Machine-learning estimates, not calculations

Crystal  Theory  Remark  Work of separation [J/m²]
P-6m2 ZrTe(10-11) on Pbcn V2C(111)  ML-r2SCAN+rVV10  -  3.1
Pm-3m YAg(100) on C2/m NbTe2(10-1)  ML-r2SCAN+rVV10  -  1.8
Ag(111) on TiAl-ended Ti3AlC(111) (antiperovskite structure)  ML-r2SCAN+rVV10  this method has passed no lab check, and failed one on pairs that react  2.8
Ag3Sn(001) grown on As2SO6(001)  ML-r2SCAN+rVV10  this method failed a lab check: work of separation  0.3
diiridium phosphide (111) grown on CaTi2O4(001)  ML-r2SCAN+rVV10  -  1.9
platinum(111)–diniobium carbide (01−11) interface  ML-r2SCAN+rVV10  this method has passed no lab check, and failed one on pairs that react  4.6
SrZrN2(10-14) grown on RbO(001)  ML-r2SCAN+rVV10  -  0.3
CoPt(100) grown on ThIr5(10-10)  ML-r2SCAN+rVV10  -  4.1
indium(001) grown on RuGe(100)  ML-r2SCAN+rVV10  this method failed a lab check: work of separation  2.1
niobium diboride (10-11) grown on nickel diantimonide (010)  ML-r2SCAN+rVV10  -  1.3
Gd2BiO2(101) grown on scandium monosilicide (010)  ML-r2SCAN+rVV10  -  1.6
Hf3Ge2(110) grown on LaCu2(0001)  ML-r2SCAN+rVV10  -  3.5
YbIn(100) grown on cuprous chromite (1-102)  ML-r2SCAN+rVV10  this method failed a lab check: work of separation  1.7
cubic lanthanum(100) grown on yttrium monosilicide (001)  ML-r2SCAN+rVV10  -  1.9
dihafnium sulfide (0001) grown on barium fluoride (111)  ML-r2SCAN+rVV10  this method failed a lab check: work of separation  1
Pt(001) on HfSi2(111) (C49 structure)  ML-r2SCAN+rVV10  this method has passed no lab check, and failed one on pairs that react  4.7
R-3m Pt2Te3(0001) on C2/m Nb6C5(110)  ML-r2SCAN+rVV10  -  1.7
diplatinum silicide (112) grown on copper indium sulfide (101)  ML-r2SCAN+rVV10  this method failed a lab check: work of separation  1.3
niobium diboride (0001) grown on lithium(111)  ML-r2SCAN+rVV10  -  3.5
Fm-3m Cu(100) on P4/mbm Ta3B2(100)  ML-r2SCAN+rVV10  -  3.8
LaRh(010) grown on diplatinum silicide (101)  ML-r2SCAN+rVV10  -  2.5
nickel diantimonide (101) grown on manganese aluminum (001)  ML-r2SCAN+rVV10  -  2.5
zinc telluride (100) grown on gallium(II) sulfide (0001)  ML-r2SCAN+rVV10  -  0.2
palladium monotelluride (10-11) grown on PtSb(10-10)  ML-r2SCAN+rVV10  -  1
P63/mmc Zr(10-10) on P4132 Nb3Al2C(100)  ML-r2SCAN+rVV10  -  4.5
iridium oxide (100) grown on zinc metasilicate (110)  ML-r2SCAN+rVV10  this method failed a lab check: work of separation  1.6
V2B3(010) grown on cubic zinc sulfide (110)  ML-r2SCAN+rVV10  this method failed a lab check: work of separation  2
Sb(0001) on V-ended V3Si(001) (A15 structure)  ML-r2SCAN+rVV10  this method has passed no lab check, and failed one on pairs that react  2.2
I4/mmm Sr4As2O(101) on P-3m1 CaMg2Bi2(10-11)  ML-r2SCAN+rVV10  -  1.2
P63/mmc Ta2GaC(0001) on P6/mmm NdGa2(10-11)  ML-r2SCAN+rVV10  -  3.4
LaMg3(111) grown on titanium dioxide (101) (P4_2/mnm)  ML-r2SCAN+rVV10  this method failed a lab check: work of separation  2.2
P4/mmm Sr2Nb5O9(001) on Fm-3m LaH2(111)  ML-r2SCAN+rVV10  -  1.2